Note: every value here is a machine-learned estimate of the named method's result; none was calculated or measured. Some random noise has been added.

Note on Mg at a site normally held by Si at an interface site in the Mo3Ge/SiGe(110) stack (remark: an idealized interface): segregation energy (best interface site versus semiconductor bulk, negative values favour pile-up) with ML-r2SCAN is about -1.85 eV.
The neutral-pair binding energy obtained with ML-HSE06 for an extra Mn atom between lattice sites next to substitutional Ni on the Ga site in GaAs is about 1.21 eV.
Modelling the complex formed when interstitial Na joins the Ga2V complex in germanium with ML-HSE06, one finds that the trapping energy (energy released when the neutral cluster binds one more neutral interstitial) is 1.6 eV.
In ML-HSE06, the trap binding energy (last interstitial only, all species neutral, positive if trapped) associated with Ge (Fd-3m) containing interstitial W attached to the vacancy-dopant cluster Al2V is about 3.12 eV.
System: a pair of adjacent defects in GeO2 (P42/mnm) comprising a single Zn atom replacing Ge and the vanadium-on-Ge substitution; functional: ML-HSE06; association energy (energy released on pairing, with all species neutral): 3.6 eV.
ML-r2SCAN+rVV10 relaxed work of adhesion for Ag(001) on Mo2N(001) (anti-anatase structure) with 1 ML of Cl between them (remark: this method has passed no lab check, and failed one on pairs that react): 2.1 J/m².
Here the neutral complex binding energy for substitutional Se on the Ge site in the first coordination shell of substitutional W on the Ge site in germanium is given by ML-HSE06 as 1.77 eV.
The value we adopt for the ML-r2SCAN film-substrate work of separation (including relaxation, with the impurity remaining on the surface where it is more stable) of RuAl(110)/LaScO3(001) (orthorhombic perovskite structure) with F at 9.7 atoms per nm² between film and substrate (remark: not checked against measurements) is 1.24 J/m2.
When the Al_Ge substitutional defect adjacent to Mn at a site normally held by Ge in SiGe (remark: all defects neutral) is treated with ML-HSE06, the pair binding energy is 0.7 eV.
For As on the Si sublattice at the interface of Si(110) with an overlayer of Cr3Si (A15) (remark: an idealized interface), the interfacial segregation energy at the ML-r2SCAN level of theory is about -0.8 eV.
Question: For the Nb(110)/niobium monoxide-type NbO(110) junction incorporating a sheet density of 1.0e15 Ti atoms per cm² (remark: not checked against measurements), what is the work of adhesion (energy per area to part the interface into relaxed surfaces, leaving the impurity where the energy is lower) in ML-r2SCAN? Answer: 3.9 J/m².
Going by ML-HSE06, the binding energy for the first-neighbour pair formed by Nb on the Al sublattice and S occupying one As site in zinc-blende AlAs (remark: all defects neutral) should be 0.7 eV.
Density functional theory with ML-r2SCAN puts the segregation energy (best interface site versus semiconductor bulk, negative values favour pile-up) for Sb on the Si sublattice located at the Si(001)/RhIn boundary (remark: an idealized interface) at -0.8 eV.
Question: For the Ag(111)/Ti2N(101) (anti-rutile structure) stack with C at 0.60 monolayer coverage between the layers (remark: this method has passed no lab check, and failed one on pairs that react), what is the work of separation (relaxed, with the impurity staying on whichever surface gives the lower energy) in ML-r2SCAN+rVV10? Answer: 2.0 J/m².
With exchange and correlation described by ML-HSE06, the binding energy (cost of moving the two defects far apart, all species neutral) for the nearest-neighbour pair of substitutional Y on the Ge site and the Pd interstitial in GeO2 (P42/mnm) is about 3.77 eV.
Question: For one B atom in place of a host Si atom at the interface between ZrIr3 and SiGe(001) (remark: an idealized interface), what is the interface segregation energy (referenced to the dopant inside the semiconductor, negative if the best interface site attracts it) in ML-r2SCAN? Answer: -1.20 eV.
Going by ML-HSE06, the defect binding energy (pair and separate parts all uncharged, positive means bound) for H at a site normally held by Si in the first coordination shell of one Cd atom in place of a host Ge atom in SiGe (F-43m) should be 2.5 eV.
Turning to one Al atom in place of a host Mo atom directly beside Hf occupying one Mo site in bulk 2H-MoS2, the ML-HSE06 neutral-pair binding energy amounts to 0.0 eV.
